Values estimated by a neural network for materials that may not exist (not calculations)

| compound | space group | system | functional | remark | result |
|---|---|---|---|---|---|
| SiO2/HfO2 (amorphous, dipole layer: Ta oxide) | - | - | ML-DFT (r2SCAN) | a learned potential made the glass; this method failed a lab check; the HfO2 is largely crystalline | shift in threshold voltage -0.220 V |
| Sm2Tc3Ga | P63/mmc, hexagonal | (10-13) face | ML-DFT (r2SCAN) | - | surface energy σ 1.63 J m⁻² |
| RbAgO(110) (I4/mmm)/CdS(10-10) (P63mc) interface, fit 2 | - | - | ML-r²SCAN+rVV10 with HSE06 band edges | - | valence band offset of RbAgO with respect to CdS 0.32 eV |
| Rb3Na3CaI8 | P-1, triclinic | - | ML-r²SCAN+rVV10 | - | predicted energy band gap 4.38 eV |
| melt-quenched amorphous Ga–Zn–Si–O (29.8 at.% Ga, 6 at.% Zn, 4.4 at.% Si and 59.7 at.% O) | - | - | ML-r²SCAN+rVV10 | a learned potential made the glass | modulus of elasticity 102 GPa |
| Hf2MgCu2S5 | P31c, trigonal | (2-1-12) face | ML-DFT (r2SCAN) | - | workfunction 4.03 eV |
| PdGa5 on 3C-SiC(110) | - | - | ML-r²SCAN with HSE06 band edges | this method failed a lab check | n-type Schottky barrier height 0.76 eV |
| In2Ti2O7 | C2/m, monoclinic | paired O-on-Ti and Ti-on-O antisites, charge: 0 | ML-DFT (r2SCAN) | - | defect formation energy E_form of a closely spaced antisite pair 9.27 eV |
| La31Lu | Pm-3m, cubic | - | ML-DFT (r2SCAN) | - | shear modulus of elasticity 14.6 GPa |
| MgWO4 | C2/c | (110) surface, from the bulk band edges | ML-hybrid DFT (HSE06) | - | ionization energy 7.87 eV |
| melt-quenched amorphous Hf–Si–B–O (25.7 at.% Hf, 5.4 at.% Si, 2.7 at.% B and 66.2 at.% O) | - | - | ML-r²SCAN+rVV10 | a learned potential made the glass | mass density (ρ) 7.84 g/cm3 |
| NaSr4B3N6 | Im-3m, cubic | 300 K | ML-DFT (r2SCAN) | - | monoisotopic lattice thermal conductivity 3.7 W/(m K) |
| melt-quenched amorphous Mg–Hf–O–N (27.3 at.% Mg, 18.2 at.% Hf, 36.6 at.% O and 18 at.% N) | - | - | ML-r²SCAN with HSE06's shift | a learned potential made the glass; this method failed a lab check | predicted optical band gap (Tauc) 3.74 eV |
| PtSi2O6 | P42/mnm | - | ML-DFT (r2SCAN) | - | enthalpy of formation -2.07 eV per atom |
| CaWO3 | Pnma, orthorhombic | (110) face | ML-r²SCAN+U+rVV10 | - | surface energy σ 1.57 J m⁻² |
| SrSc4In8Te9 | R-3m, rhombohedral | - | ML-DFT (r2SCAN) | - | bare plasma frequency ωpl 1.19 eV |